Neural-network predictions for materials that may not exist (not simulated directly)

Compound; Functional; Remark; Hole barrier from the first layer into the second [eV]
In0.0625Ga0.9375As0.8125P0.1875/Ge on GaAs(001); ML-HSE06+SOC; this method failed a lab check; -0.61